{"compound": "rhombohedral InSc4Sb5", "space_group": "R3m", "system": "Sc and In on each other's sites, charge: 0", "method": "ML-r²SCAN+rVV10", "swap energy ΔE_swap for two nearby atoms [eV]": 1.16}
{"compound": "orthorhombic calcium metaplumbate", "system": "Ca and Pb on each other's sites, charge: 0", "method": "ML-r²SCAN+U", "swap energy ΔE_swap for two nearby atoms [eV]": 1.22}
{"compound": "hexagonal MnPtSn", "space_group": "P-62m", "system": "Mn and Pt on each other's sites, charge: 0", "method": "ML-r2SCAN", "swap energy ΔE_swap for two nearby atoms [eV]": 0.88}
{"compound": "orthorhombic ZnFeRhW", "space_group": "Pmmn", "system": "Zn and W on each other's sites, charge: 0", "method": "ML-r2SCAN", "swap energy ΔE_swap for two nearby atoms [eV]": 0.63}